formula  functional  remark  result
junction between AlAs and Si0.34375Ge0.65625 on a (110) Ge substrate  ML-HSE06+SOC  this method failed a lab check  barrier height for electrons going from AlAs to Si0.34375Ge0.65625 -0.1 eV
junction between GaAs0.875Sb0.125 and In0.5Ga0.5As on a (110) MgSe0.1875Te0.8125 substrate  ML-HSE06+SOC  this method failed a lab check  barrier height for electrons going from GaAs0.875Sb0.125 to In0.5Ga0.5As 0.0 eV
Al0.5625Ga0.4375As0.1875Sb0.8125/GaSb on InP(001)  ML-HSE06+SOC  this method failed a lab check  barrier height for electrons going from Al0.5625Ga0.4375As0.1875Sb0.8125 to GaSb -0.1 eV
junction between In0.1875Al0.125Ga0.6875As0.875Sb0.125 and GaAs on a (001) InP substrate  ML-HSE06+SOC  this method failed a lab check  barrier height for electrons going from In0.1875Al0.125Ga0.6875As0.875Sb0.125 to GaAs 0.0 eV
junction between GaAs0.375P0.5Sb0.125 and AlAs0.875Sb0.125 on a (110) GaAs substrate  ML-HSE06+SOC  this method failed a lab check  barrier height for electrons going from GaAs0.375P0.5Sb0.125 to AlAs0.875Sb0.125 -0.2 eV
junction between In0.125Al0.5625Ga0.3125As and In0.4375Ga0.5625As0.0625P0.9375 on a (001) GaAs0.75Sb0.25 substrate  ML-HSE06+SOC  this method failed a lab check  barrier height for electrons going from In0.125Al0.5625Ga0.3125As to In0.4375Ga0.5625As0.0625P0.9375 -0.2 eV
junction between Hg0.3125Mg0.6875Se0.8125Te0.1875 and In0.375Al0.3125Ga0.3125As on a (110) GaSb substrate  ML-HSE06+SOC  this method failed a lab check  barrier height for electrons going from Hg0.3125Mg0.6875Se0.8125Te0.1875 to In0.375Al0.3125Ga0.3125As -0.3 eV
AlSb/In0.875Al0.125Sb on Cd0.125Mg0.875Se(110)  ML-HSE06+SOC  this method failed a lab check  barrier height for electrons going from AlSb to In0.875Al0.125Sb -0.4 eV
junction between GaAs and In0.625Al0.25Ga0.125As0.1875P0.8125 on a (001) In0.25Al0.25Ga0.5As0.3125P0.6875 substrate  ML-HSE06+SOC  this method failed a lab check  barrier height for electrons going from GaAs to In0.625Al0.25Ga0.125As0.1875P0.8125 0.1 eV
junction between In0.75Ga0.25As0.25P0.75 and In0.4375Al0.5625As on a (110) GaAs0.75Sb0.25 substrate  ML-HSE06+SOC  this method failed a lab check  barrier height for electrons going from In0.75Ga0.25As0.25P0.75 to In0.4375Al0.5625As 0.4 eV
junction between Al0.3125Ga0.6875As0.3125Sb0.6875 and Al0.9375Ga0.0625Sb on a (110) GaSb substrate  ML-HSE06+SOC  this method failed a lab check  barrier height for electrons going from Al0.3125Ga0.6875As0.3125Sb0.6875 to Al0.9375Ga0.0625Sb 0.6 eV
junction between In0.6875Al0.3125As and GaP0.4375Sb0.5625 on a (001) In0.25Al0.75Sb substrate  ML-HSE06+SOC  this method failed a lab check  barrier height for electrons going from In0.6875Al0.3125As to GaP0.4375Sb0.5625 0.2 eV